Machine-learning estimates

Ba4CaSb3O12 [Im-3m] by ML-r2SCAN meta-GGA -> plasma frequency 2.00 eV
Ag2ZnFe4Mn [Pma2, #28] by ML-r2SCAN meta-GGA -> plasma frequency 5.15 eV